Q: What does ML-r2SCAN+U give for monoclinic Cu3GeO4 (space group P2_1/c) (remark: without LO-TO splitting)?
A: The highest phonon wavenumber at q = 0 (without LO–TO splitting) is 762 cm-1.

Task: estimate the ML-r2SCAN result for hexagonal Hg3MgCa2O6 (space group P6_3/mcm) (remark: without LO-TO splitting).
Answer: highest phonon wavenumber at q = 0 (without LO–TO splitting) 695 cm-1

Q: What does ML-r2SCAN+rVV10 give for tetragonal C12H14CuPa4O5 (space group P4/nmm) (remark: without LO-TO splitting)?
A: The highest phonon wavenumber at q = 0 (without LO–TO splitting) is 3115 cm-1.

Task: estimate the ML-r2SCAN result for hexagonal Mn7Sr8BaO16 (space group P6_3mc) (remark: without LO-TO splitting).
Answer: highest phonon wavenumber at q = 0 (without LO–TO splitting) 613 cm-1

Task: estimate the ML-r2SCAN+U result for VSeF3 (space group P21/c) (remark: without LO-TO splitting).
Answer: highest phonon wavenumber at q = 0 (without LO–TO splitting) 584 cm-1

Task: estimate the ML-r2SCAN+U result for orthorhombic Fe7SrO12 (space group Imm2) (remark: without LO-TO splitting).
Answer: highest phonon wavenumber at q = 0 (without LO–TO splitting) 724 cm-1

Q: What does ML-r2SCAN give for rhombohedral Ta2Zr3C5 (space group R-3m) (remark: without LO-TO splitting)?
A: The highest phonon wavenumber at q = 0 (without LO–TO splitting) is 684 cm-1.

Q: What does ML-r2SCAN+rVV10 give for monoclinic C12H13NO3S (space group P2_1) (remark: without LO-TO splitting)?
A: The highest phonon wavenumber at q = 0 (without LO–TO splitting) is 3214 cm-1.